In place of calculations or measurements, all entries below give a machine-learned model's estimate of what the named method would yield. Some random noise has been added.

The surrogate HSE06 prediction for the binding energy of the complex for neutral defects (energy released on pairing) of a defect pair of a phosphorus-for-selenium substitution and a fluorine interstitial defect in 2H-tungsten diselenide is 1.9 eV.
Entry for the Mn–Ba complex (Mn_i–Ba_B) in cubic boron monoarsenide (F-43m): surrogate HSE06 E_bind (> 0 is attractive) for neutral pair from neutral constituents = 2.8 eV.
Property: pair binding energy for neutral defects (> 0 is attractive); system: F substituting for S paired with Na at an interstitial site (F_S–Na_i) in zinc-blende ZnS (F-43m, No. 216); surrogate HSE06 value: 1.38 eV.
Within the surrogate HSE06 approximation, the pair binding energy (energy released on pairing) for neutral pair from neutral constituents for the Ga-H pair ($\mathrm{Ga_{Cu}}$–$\mathrm{H_{O}}$) in cuprite Cu$_2$O takes the value 1.55 eV.
For reference, the surrogate HSE06 binding energy (positive if they attract) (between neutral defects) for the Zr–N complex (Zrᵢ–Nᵢ) in Mg1 O1 (Fm-3m, no. 225) is about 7.4 eV.
If surrogate HSE06 is used for a nearest-neighbor As<sub>O</sub>–Bi<sub>O</sub> pair in ceria (cerium dioxide) (Fm-3m), the resulting E<sub>bind</sub> for neutral defects (energy released on pairing) is 0.8 eV.
The surrogate HSE06 number for the association energy for neutral pair from neutral constituents (isolated defects minus complex) of P on S's site next to interstitial Al in zinc-blende ZnS (F-43m) is 4.6 eV.
This section concerns a vacancy of W next to interstitial Ag in 2H-WSe2 (P63/mmc), whose pairing energy (neutral pair from neutral constituents, positive means attraction) in surrogate HSE06 is 2.1 eV.
The surrogate HSE06 result for the binding energy of the complex for neutral pair from neutral constituents (positive = bound) of a nearest-neighbor $\mathrm{Nb_{Zn}}$–$\mathrm{Sb_{O}}$ pair in zinc(II) oxide (ZnO) is about 1.6 eV.
Surrogate HSE06 puts the binding energy (positive if they attract) (between neutral defects) for the Mn–P complex (Mn_i–P_O) in HfSiO4 (hafnium silicate) (I4_1/amd) at 4.8 eV.
Next is interstitial C next to interstitial C in C (Fd-3m), where surrogate HSE06 puts the binding energy Eb (positive if bound) for neutral defects at 2.9 eV.
The surrogate HSE06 value of the binding energy of the complex (energy cost of separating the pair) for neutral pair from neutral constituents for a Mo–Cr defect pair (Mo_{i}–Cr_{i}) in zinc-blende ZnTe is 2.3 eV.
Q: What is the surrogate HSE06 E_b (neutral defects, positive means attraction) for an interstitial Ti atom next to a S-on-N substitution in zinc-blende BN? A: about 0.5 eV.
Q: What is the surrogate HSE06 pair stabilization energy (energy saved by combining two neutral defects into a neutral complex) for an added Cl atom on top of the layer paired with Bi on the Mo sublattice at nearest-neighbour distance in MoTe2 monolayer? A: 1.2 eV.
Note on yttrium substituting for gallium paired with bismuth substituting for antimony in zinc blende GaSb (F-43m): binding energy (positive if they attract) (between neutral defects) with surrogate HSE06 is 0.5 eV.
When the vacancy–Si complex (VF–SiCa) in cubic CaF<sub>2</sub> is treated with surrogate HSE06, the pairing energy (neutral defects, energy cost of separating the pair) is -1.2 eV.
The entry for the Zn_{i}–Ni_{Si} center in zinc-blende SiC records the surrogate HSE06 pairing energy (> 0 is attractive) for neutral pair from neutral constituents as 4.7 eV.
Note on the P(O)-Coᵢ complex in tetragonal strontium titanium trioxide: binding energy of the complex (positive if bound) for neutral defects with surrogate HSE06 is 3.2 eV.
